Estimates, from a fitted model

# ML-estimated bandgap [eV]; ML-estimated formation enthalpy [eV per atom]
CuAlS0.08Te1.92 is 2.15 -0.48
GeC (germanium carbide) is 2.58 0.12
Cu3As0.3S4O0.7 (space group Pmn21) is 1.27 -0.28
SnSbBr is 1.20 -0.44
MgI1.84Mn0.16 is 3.80 -1.20
barium calcium bismuth oxide Ba0.9Ca0.1Bi2O6 is 2.56 -1.49
Al0.94B0.06N is 5.92 -1.60
molybdenum tungsten sulfide Mo0.69W0.31S2 is 1.99 -0.96
strontium samarium gallium oxide Sr2Sm2Ga4O11 is 4.45 -2.94
KS2Tl3 is 1.49 -0.60
Ge0.95Sn0.05Se2 is 2.26 -0.34
TbH2NO5 is 4.56 -1.57
BaS0.1Cr1.9O4 is 2.40 -2.65
scandium iron bismuth oxide ScFe2BiO6 is 1.87 -2.11
CaPrCoCuO5 is 1.22 -2.35
rubidium vanadium tungsten oxide RbVWO6 is 2.68 -2.33
potassium copper oxide K9Cu2O7 is 1.28 -1.33
Y3GaSe0.3S5.7 is 2.71 -2.00
strontium cadmium molybdenum oxide Sr2CdMoO6 is 2.71 -2.49
Ge0.1Te0.2Pb0.9Se0.8 is 0.25 -0.45
lithium tantalum selenide LiTaSe2 is 1.02 -1.16
rubidium vanadium niobium oxide RbV2.85Nb0.15O8 is 2.16 -2.42
Rb2ZnSi3Se8 is 3.03 -0.92
Al0.48In0.52As0.75Sb0.25 is 1.22 -0.37